Estimated by a model fitted to DFT

compound, symmetry, case, functional, remark, result
4H-SiC, -, scandium in place of one silicon atom paired with tin on the carbon site, estimated HSE06, -, defect-pair binding energy for Sc_Si(0) + Sn_C(+2) → Sc_Si–Sn_C(+2) 1.42 eV
C, Fd-3m, complex of a beryllium atom occupying a carbon site and substitutional iron on the carbon sublattice, ML-HSE06, shallow levels aren't counted, E_C − ε(+1/0) 3.81 eV
polar orthorhombic HfO2, -, K on Hf's site next to interstitial K, ML-HSE06, -, binding energy associated with K_Hf(0) + K_i(+1) → K_Hf–K_i(+1) 0.53 eV
TiC, Fm-3m, "H_Ti-V_Ti pair, rock-salt", ML-estimated r2SCAN, -, hopping barrier for long-range diffusion 3.91 eV
wurtzite GaN, P63mc, nearest-neighbour configuration of Sc at a site normally held by Ga and an interstitial Fe atom, surrogate HSE06, -, binding energy (positive if they attract) (between neutral defects) 0.34 eV
zinc-blende GaAs, F-43m, Na_i interstitial paired with a sodium atom at an interstitial site, estimated HSE06, -, binding energy (positive if they attract) (Na_i(+1) + Na_i(+1) + 2 e⁻ → Na_i–Na_i(0)) -0.11 eV
BN, F-43m, Mo_B substitution paired with tin in place of one boron atom, ML-HSE06, shallow levels aren't counted, ε(+1/0) above the valence band maximum 4.11 eV
2H-MoS2, P63/mmc, nearest-neighbour pair of Be on the Mo sublattice and a vacancy on the S sublattice, ML-estimated HSE06, shallow levels aren't counted, thermodynamic charge transition level (-2/-3) from the valence band 1.33 eV
Al2O3, C2/m, "+3 state of P on interstitial sites, θ-phase", ML-r2SCAN, -, migration energy 1.85 eV
monoclinic Ga2O3, -, nearest-neighbour configuration of one Sc atom in place of a host Ga atom and the F interstitial, ML-estimated HSE06, -, binding energy (attraction positive) for Sc_Ga(0) + F_i(+1) → Sc_Ga–F_i(+1) 0.38 eV
zinc-blende GaP, -, Zr replacing a Ga atom paired with Zr in place of one Ga atom, ML-HSE06, -, pair binding energy (Zr_Ga(0) + Zr_Ga(+1) → Zr_Ga–Zr_Ga(+1)) 0.28 eV
ZrO2, -, "interstitial Sb atom with charge +1, monoclinic", ML-predicted HSE06, -, migration enthalpy 2.18 eV
zinc-blende ZnSe, F-43m, one Hf atom in place of a host Zn atom next to Ca substituting for Zn, ML-HSE06, shallow levels aren't counted, transition level above valence band (+1/0) 2.13 eV
bixbyite Y2O3, -, nearest-neighbor pair of substitutional Sr on the Y sublattice and Ca substituting for Y, ML-HSE06, -, "energy lowering upon pairing, Ca_Y(0) + Sr_Y(-1) → Ca_Y–Sr_Y(-1) 0.24 eV"
SnO2, -, "0 state of Te in interstitial configuration, rutile", ML-estimated r2SCAN, -, migration barrier 0.6 eV
diamond-cubic Ge, Fd-3m, O on Ge's site next to Sb on Ge's site, ML-predicted HSE06, -, binding energy with pair and constituents neutral 1.25 eV